Machine-learning estimates, not calculations

{"compound": "Pmn2_1 AgCd2GaS4(100) deposited on Cmc2_1 Ag2GeS3(100)", "method": "estimated r²SCAN+rVV10", "work of separation [J/m²]": 0.81}
{"compound": "P-6m2 MoP(10-10) deposited on P6_3/mmc Hf(10-10)", "method": "estimated r²SCAN+rVV10", "work of separation [J/m²]": 4.39}
{"compound": "Fd-3m LiZn(111) deposited on Fm-3m K2SiF6(111)", "method": "estimated r²SCAN+rVV10", "remark": "this method failed a lab check: work of separation", "work of separation [J/m²]": 0.44}
{"compound": "Fm-3m HfC(100) deposited on Fddd TiSi2(111)", "method": "estimated r²SCAN+rVV10", "work of separation [J/m²]": 2.4}
{"compound": "Fm-3m Al(100) deposited on F-43m ZnTe(110)", "method": "estimated r²SCAN+rVV10", "remark": "this method failed a lab check: work of separation", "work of separation [J/m²]": 0.54}
{"compound": "P-62m NaO(10-10) deposited on Pnma LaYO3(001)", "method": "estimated r²SCAN+rVV10", "work of separation [J/m²]": 1.88}
{"compound": "Cmc2_1 WP2(010) deposited on P-6m2 WC(11-20)", "method": "estimated r²SCAN+rVV10", "work of separation [J/m²]": 3.24}
{"compound": "P63/mmc Be(0001) on Cmcm YGe3(001)", "method": "estimated r²SCAN+rVV10", "work of separation [J/m²]": 2.12}